# Predictions of a model fitted to DFT for real and hypothetical materials (not simulated directly)

- SrPdAuGe2 (I-4m2, #119), (118) facet: ML-PBEsol surface energy γ 0.9 J/m2
- Y2ZnGeO6 (Fddd, #70), (113) facet: ML-r²SCAN surface energy γ 1.1 J/m2
- SrPt4As6 (C2/c, #15), (11-1) facet: ML-r2SCAN+rVV10 surface energy γ 1.4 J/m2
- MgHg3O4 (Pmc21, #26), (001) facet: ML-r²SCAN surface energy γ 0.4 J/m2
- Nb2Se (P4/ncc, #130), (112) facet: ML-r2SCAN+D4 surface energy γ 1.2 J/m2
- LiTl2HN4O12 (P4/mmm, #123), (001) facet: ML-r²SCAN surface energy γ 0.2 J/m2
- Ag3CuBe2Si2Se8 (P-4, #81), (102) facet: ML-r²SCAN surface energy γ 0.4 J/m2
- Ti2Cr3Ge (P63/mmc, #194), (20-21) facet: ML-r²SCAN surface energy γ 2.3 J/m2